# Learned estimates of DFT results for materials that may not exist (not simulated directly)

Task: estimate the ML-r2SCAN result for the (10-11) face of rhombohedral ZnFe6Au (#166).
Answer: γ_surf 1.91 J m-2

Task: estimate the ML-r2SCAN+U result for the (10-1) face of monoclinic V2HfF8 (#12) (from the bulk band edges).
Answer: ionization potential (IP) 4.75 eV

Task: estimate the ML-r2SCAN+rVV10 result for amorphous Al50P27Ti23 oxide (remark: a learned potential made the glass).
Answer: density (d) 3.02 g/cm³

Q: What does ML-r2SCAN+rVV10 with HSE06 band edges give for Fd-3m MgAl2O4 (111) contacted by P63/mmc Hf (0001) (remark: this method failed a lab check)?
A: The barrier height Φ_Bn is 2.12 eV.

Q: What does ML-r2SCAN on a learned potential's paths give for lithium vacancy diffusion in rhombohedral Li4SbNb3O12 (#146) (ion charge: 1, path: the easiest)?
A: The migration energy ΔE_m is 1.28 eV.

Q: What does ML-r2SCAN give for monoclinic Bi2SrO4 (#14)?
A: The electron effective mass m* is 1.01 m0.

Task: estimate the ML-r2SCANh result for orthorhombic Hf2ThN4 (#62).
Answer: high-frequency dielectric constant 8.8

Q: What does ML-r2SCAN give for tetragonal AgPd2ZrB (#99)?
A: The electron-phonon resistivity at 300 K is 17.0 μΩ cm.